Estimated by a model fitted to DFT

{"formula": "cubic C", "sg": "#227", "case": "O_C–Pt_C", "xc": "ML-estimated HSE06 hybrid DFT", "remark": "shallow levels aren't counted", "(1+/0) level relative to the valence band maximum [eV]": 1.44}
{"formula": "θ-Al2O3", "sg": "#12", "case": "Hf_Al–Na_i", "xc": "ML-estimated HSE06 hybrid DFT", "remark": "shallow levels aren't counted", "(2+/0) level relative to the valence band maximum [eV]": 4.96}
{"formula": "orthorhombic hafnium oxide HfO2", "sg": "#29", "case": "In_Hf–Ti_Hf", "xc": "ML-predicted HSE06 hybrid DFT", "remark": "shallow levels aren't counted", "(0/1−) level relative to the valence band maximum [eV]": 0.73}